Values estimated by a neural network for real and hypothetical materials.

According to ML-r²SCAN+rVV10, ZnSrSiSe4 (P21/m) has a hole effective mass m$_{h}$* of 0.7 mₑ.